Task: estimate the ML-r²SCAN result for NaNi2Se3 (space group P-3m1).
Answer: mean lattice thermal conductivity with one isotope of each element at 300 K by the Boltzmann equation in r2SCAN 3 W/(m K)

Q: What does ML-r2SCAN and r2SCAN+rVV10 give for Lu3AlO6 (space group R-3)?
A: The electronic permittivity is 3.7.

Task: estimate the ML-HSE06 result for Sn on In's site in Cu2InAlTe4 (space group I-4) (remark: further charges may be stable).
Answer: transition level above valence band (+1/0) 0.8 eV

Task: estimate the ML-r2SCAN+rVV10 result for Al2 As1 P1 Pb2 Po3 Pt4 (space group P2/m) (remark: without LO-TO splitting).
Answer: top optical phonon 412 cm⁻¹

Task: estimate the ML-HSE06 result for Cs4 Cu1 In1 Te4 (space group I222).
Answer: predicted band gap 2.3 eV

Task: estimate the ML-r2SCAN with HSE06 band edges result for Li on Ca's site in CaZn(AsO4)F (space group C2/c) (in the growth that favours it most) (remark: further charges may be stable).
Answer: formation energy with Fermi level in mid gap 0.8 eV

Q: What does ML-r²SCAN give for Cl6 Gd2 I3 In1 (space group P2/m) (remark: without LO-TO splitting)?
A: The top optical phonon is 286 cm⁻¹.

Task: estimate the ML-r²SCAN result for the (10-11) surface of NaScO2 (space group R-3m).
Answer: surface energy 1.3 J/m²